Neural-network predictions for possibly hypothetical materials:

Compound & Space group & Theory & Remark & Result \\
\hline
ZnPd$_{6}$Ca$_{2}$(201) slab & C2/m, #12 & ML-r²SCAN & - & work function Φ 3.8 eV \\
non-crystalline TaNbLaO$_{x}$ (Ta:Nb:La = 66:19:15) & - & ML-r2SCAN+rVV10 & a learned potential made the glass & energy of formation ΔE$_{f}$ -3.1 eV per atom \\